Estimated by a model fitted to DFT

formula, method, remark, work of separation [J/m²]
orthorhombic Ti₃B₄(001)/orthorhombic Gd₃GaO₆(110) junction, ML-r2SCAN+rVV10, this method failed a lab check: work of separation, 1.74
I41md NbP(001) on P63/mmc WSe2(0001), ML-r2SCAN+rVV10, this method failed a lab check: work of separation, 1.5
P63/mcm Ti5Si3(10-10) on Fd-3m Bi2Ru2O7(110), ML-r2SCAN+rVV10, -, 5.3
tetragonal Nb₅Si₃(110)/monoclinic ScTaO₄(010) junction, ML-r2SCAN+rVV10, this method failed a lab check: work of separation, 1.93
R-3m KPrTe2(10-14) on F-43m ZnSe(110), ML-r2SCAN+rVV10, -, 0.31
cubic InTe(110)/tetragonal CoPt(101) junction, ML-r2SCAN+rVV10, -, 1.81
P63/mmc Ta3AlC2(0001) on Cmcm HfSi2(010), ML-r2SCAN+rVV10, -, 5.22
orthorhombic ZrSi₂(021)/orthorhombic BiF₃(101) junction, ML-r2SCAN+rVV10, this method failed a lab check: work of separation, 0.7
hexagonal WC(10-10)/cubic PbSe(100) junction, ML-r2SCAN+rVV10, this method failed a lab check: work of separation, 1.04
hexagonal Zr(10-10)/tetragonal RuIn₃(001) junction, ML-r2SCAN+rVV10, this method failed a lab check: work of separation, 2.95
Cmcm VB(010) on Pm-3m SrTiO3(100), ML-r2SCAN+rVV10, this method failed a lab check: work of separation, 2.67
trigonal ZrSe₂(0001)/monoclinic Sc₂Si₂O₇(110) junction, ML-r2SCAN+rVV10, -, 0.32
monoclinic CuAl(001)/hexagonal NbN(10-10) junction, ML-r2SCAN+rVV10, -, 2.88
orthorhombic SrRuO₃(010)/cubic NdHg(110) junction, ML-r2SCAN+rVV10, -, 4.09
orthorhombic Ca₂Si(001)/monoclinic Nb₂O₅(100) junction, ML-r2SCAN+rVV10, -, 1.3
Cmcm TaB(111) on P21/m Ir4Si5(001), ML-r2SCAN+rVV10, -, 3.91
orthorhombic Y₃Ge₄(001)/tetragonal MgGeP₂(110) junction, ML-r2SCAN+rVV10, this method failed a lab check: work of separation, 1.61
rhombohedral Ni₃Se₂(01-12)/cubic PdAs₂(100) junction, ML-r2SCAN+rVV10, -, 1.46
R-3m AgScO2(01-12) on F-43m InAs(110), ML-r2SCAN+rVV10, -, 0.55
Nb(110) on OsB2(110) (ruthenium diboride structure), ML-r2SCAN+rVV10, "this method has passed no lab check, and failed one on pairs that react", 4.96
cubic AuZn(110)/orthorhombic FeAl₃Si₂(001) junction, ML-r2SCAN+rVV10, -, 2.78
rhombohedral Y₂C(0001)/orthorhombic Ag₂GeS₃(100) junction, ML-r2SCAN+rVV10, this method failed a lab check: work of separation, 2.46
Pnma SrRuO3(010) on P4mm BaTiO3(100), ML-r2SCAN+rVV10, this method failed a lab check: work of separation, 3.01
Pm-3m TmTl(110) on F-43m Li2AgSb(110), ML-r2SCAN+rVV10, this method failed a lab check: work of separation, 1.41
monoclinic HfS₃(001)/cubic LuNiSb(110) junction, ML-r2SCAN+rVV10, -, 1.18
I41md NbP(001) on Pm-3m YMg(100), ML-r2SCAN+rVV10, -, 3.07
Zn(0001)/Zr-terminated CaZrO₃(010) (orthorhombic perovskite structure) interface, ML-r2SCAN+rVV10, this method failed a lab check: a work of adhesion's change between two substrates, 0.81
cubic YPd₃(111)/rhombohedral Bi(01-12) junction, ML-r2SCAN+rVV10, -, 1.87
cubic Ni₃Si(110)/cubic PrHg(100) junction, ML-r2SCAN+rVV10, -, 3.75
cubic Ta(110)/rhombohedral KBrO₃(11-20) junction, ML-r2SCAN+rVV10, this method failed a lab check: work of separation, 6.82
cubic Cu₃Au(100)/orthorhombic CuSe₂(010) junction, ML-r2SCAN+rVV10, -, 2.01
Rh(111)/AlF₃(10−10) (rhombohedral trifluoride structure) interface, ML-r2SCAN+rVV10, this method failed a lab check: a work of adhesion's change between two substrates, 0.25